Predictions of a model fitted to DFT

ML-r²SCAN+rVV10 with HSE06 band edges run on ZrTe (10-11) [P-6m2] on ThSiO4 (110) [I4_1/amd] (remark: this method failed a lab check) finished: n-type barrier height = 1.41 eV